Within ML-r2SCAN, Cu alloyed with Ga (T = 900 K) is found to have a free energy of segregation to grain boundaries of -0.2 eV.